ML-r²SCAN predicts that BaAcAlCd$_9$Se$_3$S$_{10}$ [Cm, #8] (absolute temperature 300 K) has an isotopically pure lattice thermal conductivity of 0.84 W m-1 K-1.
ML-r2SCAN+rVV10 gives Tl$_2$(OH)$_3$I [P2$_1$/m, #11] (absolute temperature 300 K) an isotopically pure lattice thermal conductivity of 0.72 W m-1 K-1.
ML-r²SCAN predicts that PbLuAuS3 [Cmcm] has a r2SCAN-BTE orientationally averaged lattice thermal conductivity at room temperature in the isotopically pure limit of 0.97 W m-1 K-1.
ML-r2SCAN+rVV10 gives La2Mg9Sb5P3 [I4/m] (at 300 K) an isotopically pure lattice thermal conductivity of 1.59 W m-1 K-1.